# ML estimates for materials that may not exist

compound	symmetry	functional	Δn
tetragonal intermetallic Pb2AuInPt4	#123	ML-HSE06	0.113
triclinic Hf6Mg3Te5O10	#2	ML-r²SCAN+U and PBEsol+U	0.701